Learned estimates of DFT results for possibly hypothetical materials (not calculations)

orthorhombic Cu2RhSc6 in No. 71 by ML-r2SCAN => predicted E_gap 0.0 eV
ZrTe2/ML ZrS3 by ML-r2SCAN+rVV10 with HSE06 band edges (remark: this method failed a lab check) => electron injection barrier 0.4 eV
Hf4GaSb3 in R3, (3-1-21) surface by ML-r2SCAN+rVV10 => E_surf 1.5 J m⁻²
tetragonal Fe9Al16Zr4Ba8Ge3 in No. 115 by ML-r2SCAN => predicted E_gap 0.0 eV
(010) orthorhombic Ru4P3 surface in No. 62 by ML-r2SCAN => workfunction 4.9 eV
a-Te-As-Ge (38 at.% As and 14 at.% Ge, balance Te) by ML-r2SCAN with HSE06's shift (remark: a learned potential made the glass; this method failed a lab check) => predicted Tauc gap energy E_T 0.7 eV
triclinic Hg4Ga6Ge3Te4Se3 in No. 1 by ML-r2SCAN and r2SCAN+rVV10 => ε_s 19
SiGe (78.125% Ge)–GaAs heterointerface, pseudomorphic on GaAs(001) by ML-HSE06+SOC (remark: this method failed a lab check) => ΔE_v (Si0.21875Ge0.78125 relative to GaAs) 0.4 eV